Estimates from a network trained on simulations for materials that may not exist (not first-principles results)

Q: What does ML-r2SCAN+rVV10 give for monoclinic I13H11FO3 in P21, monoclinic?
A: The hole mass is 2.87 m_e.

Q: What does ML-r2SCAN+rVV10 give for Na4Li3Y3Br16 in C2?
A: The hole mass is 4.1 m_e.